Task: estimate the ML-HSE06 hybrid DFT result for amorphous Si75Y13Ti12 oxide (remark: a learned potential made the glass).
Answer: predicted gap with tail states 4.87 eV

Q: What does ML-r2SCAN+D3 give for Pu₁₂Si₃₁S₅₇ glass (remark: a learned potential made the glass)?
A: The predicted gap without tail states is 2.17 eV.

Task: estimate the ML-r2SCAN+D3 result for Sb₁₃Se₈₇ glass (remark: a learned potential made the glass).
Answer: predicted gap without tail states 1.27 eV

Q: What does ML-r2SCAN meta-GGA give for amorphous Sb83Sc17 oxide (remark: a learned potential made the glass)?
A: The predicted gap with tail states is 2.58 eV.

Task: estimate the ML-HSE06 hybrid DFT result for Si₁₇Sb₈Se₇₅ glass (remark: a learned potential made the glass).
Answer: predicted gap without tail states 2.29 eV

Q: What does ML-HSE06 hybrid DFT give for Ga₁₂Ti₁₄Se₇₄ glass (remark: a learned potential made the glass)?
A: The predicted gap without tail states is 1.82 eV.

Task: estimate the ML-r2SCAN+D3 result for amorphous Ge34As8Se58 (remark: a learned potential made the glass).
Answer: predicted gap without tail states 1.58 eV

Task: estimate the ML-r2SCAN meta-GGA result for 71.1SiO₂–11.1In₂O₃–17.8SrO glass (mol%) (remark: a learned potential made the glass).
Answer: predicted gap with tail states 3.83 eV

Task: estimate the ML-HSE06 hybrid DFT result for 34.2Al₂O₃–65.8GeO₂ glass (mol%) (remark: a learned potential made the glass).
Answer: predicted gap with tail states 4.79 eV

Q: What does ML-r2SCAN meta-GGA give for amorphous Si59Sc25Ta16 oxynitride with 23% N (remark: a learned potential made the glass)?
A: The predicted gap with tail states is 3.04 eV.

Task: estimate the ML-r2SCAN meta-GGA result for 32.8La₂O₃–50.7SiO₂–16.4Ta₂O₅ glass (mol%) (remark: a learned potential made the glass).
Answer: predicted gap with tail states 4.24 eV

Task: estimate the ML-r2SCAN meta-GGA result for 79.5TeO₂–20.5La₂O₃ glass (mol%) (remark: a learned potential made the glass).
Answer: predicted gap with tail states 2.75 eV

Q: What does ML-r2SCAN meta-GGA give for Si₀.₆₅Ta₀.₁₈Sr₀.₁₇O₁.₅₉₄N₀.₂₁₇ glass (remark: a learned potential made the glass)?
A: The predicted gap with tail states is 3.23 eV.

Task: estimate the ML-HSE06 hybrid DFT result for amorphous Ge44As21Te22S13 (remark: a learned potential made the glass).
Answer: predicted gap without tail states 1.43 eV

Q: What does ML-r2SCAN+D3 give for Sb₃₆As₂₀Se₄₄ glass (remark: a learned potential made the glass)?
A: The predicted gap without tail states is 1.32 eV.

Task: estimate the ML-r2SCAN+D3 result for Ge₃₂As₂₅Si₃₈Se₅ glass (remark: a learned potential made the glass).
Answer: predicted gap without tail states 1.48 eV

Task: estimate the ML-HSE06 hybrid DFT result for amorphous Sb92Sr8 oxide (remark: a learned potential made the glass).
Answer: predicted gap with tail states 3.46 eV

Task: estimate the ML-HSE06 hybrid DFT result for amorphous Se90In10 oxide (remark: a learned potential made the glass).
Answer: predicted gap with tail states 4.20 eV

Q: What does ML-HSE06 hybrid DFT give for amorphous Ge61Sc39 oxide (remark: a learned potential made the glass)?
A: The predicted gap with tail states is 4.85 eV.

Q: What does ML-r2SCAN+D3 give for As₄₃Ge₁₀Se₄₇ glass (remark: a learned potential made the glass)?
A: The predicted gap without tail states is 1.61 eV.

Task: estimate the ML-HSE06 hybrid DFT result for amorphous Ta50Si43Al7 oxynitride with 6% N (remark: a learned potential made the glass).
Answer: predicted gap with tail states 4.29 eV

Task: estimate the ML-r2SCAN+D3 result for Ge₁₇Si₁₉Ga₇S₅₇ glass (remark: a learned potential made the glass).
Answer: predicted gap without tail states 2.17 eV

Q: What does ML-HSE06 hybrid DFT give for Si₀.₅₃Mg₀.₁₉Al₀.₁₆La₀.₁₂O₁.₄₃₁N₀.₁₅₉ glass (remark: a learned potential made the glass)?
A: The predicted gap with tail states is 4.84 eV.

Q: What does ML-HSE06 hybrid DFT give for Si₀.₅₃Al₀.₃₇Sr₀.₁O₁.₂₄₇N₀.₃₁₂ glass (remark: a learned potential made the glass)?
A: The predicted gap with tail states is 4.58 eV.

Q: What does ML-HSE06 hybrid DFT give for amorphous As51Sb9Si4Se27Te9 (remark: a learned potential made the glass)?
A: The predicted gap without tail states is 1.74 eV.

Task: estimate the ML-r2SCAN meta-GGA result for 81SiO₂–10.7Y₂O₃–8.3La₂O₃ glass (mol%) (remark: a learned potential made the glass).
Answer: predicted gap with tail states 4.59 eV

Q: What does ML-HSE06 hybrid DFT give for 69.3SrO–20.9Ta₂O₅–9.8Y₂O₃ glass (mol%) (remark: a learned potential made the glass)?
A: The predicted gap with tail states is 4.85 eV.

Task: estimate the ML-HSE06 hybrid DFT result for 91.3SiO₂–8.7Al₂O₃ glass (mol%) (remark: a learned potential made the glass).
Answer: predicted gap with tail states 6.16 eV

Q: What does ML-HSE06 hybrid DFT give for 80.2SiO₂–11.4Al₂O₃–8.4Sc₂O₃ glass (mol%) (remark: a learned potential made the glass)?
A: The predicted gap with tail states is 5.72 eV.

Q: What does ML-HSE06 hybrid DFT give for amorphous La50Ti28Si22 oxide (remark: a learned potential made the glass)?
A: The predicted gap with tail states is 4.86 eV.

Task: estimate the ML-r2SCAN meta-GGA result for amorphous Si–Mg–O–N (33.7 at.% Si, 2.2 at.% Mg, 53.2 at.% O and 10.9 at.% N) (remark: a learned potential made the glass).
Answer: predicted gap with tail states 3.98 eV

Q: What does ML-r2SCAN meta-GGA give for amorphous As60Al40 oxynitride with 5% N (remark: a learned potential made the glass)?
A: The predicted gap with tail states is 3.23 eV.